Machine-learning estimates, not calculations

Compound; System; Functional; Complex binding energy for total charge 0 [eV]
hexagonal La2O3; Mg occupying one La site as a nearest neighbour of one Co atom in an interstitial position; ML-predicted HSE06; 0.68